Estimated by a model fitted to DFT

P-31m Ta2N(10-10) on P63/mmc MoS2(0001) by ML-r2SCAN+rVV10 (remark: this method failed a lab check: work of separation) -> work of separation 1.37 J/m²
cubic Nb3Al2C(110)/cubic MgTe2(110) stack by ML-r2SCAN+rVV10 (remark: this method failed a lab check: work of separation) -> work of separation 2.56 J/m²
L12 VRh3(100)/C15 ZrW2(111) stack by ML-r2SCAN+rVV10 -> work of separation 5.8 J/m²
Hf(0001) on a Pb-ended PbTiO3(100) (tetragonal perovskite structure) substrate by ML-r2SCAN+rVV10 (remark: this method failed a lab check: a work of adhesion's change between two substrates) -> work of separation 1.82 J/m²